Output of a DFT surrogate for real and hypothetical materials (not simulated directly).

Calculations on Be1 Te5 Zn4 (I-4) with ML-HSE06 yield a high-frequency dielectric constant ε∞ of 7.27.

With ML-r²SCAN+rVV10 with HSE06 band edges, we obtain for a lanthanum substitutional on yttrium in Bi1 Se7 Sn1 Y3 (P6_3) (in the growth environment that most promotes this defect) (remark: further charges may be stable) a formation energy ΔEf with the Fermi level at the center of the bandgap of 0.08 eV.

Calculations on Au2 Nb1(001) (Cmcm) with ML-r²SCAN yield a vacuum work function of 4.81 eV.

Calculations on Nb11 Ru1(001) (Immm) with ML-BEEF-vdW, on RPBE's structures yield an E_ads of CO (BEEF-vdW) of -2.44 eV.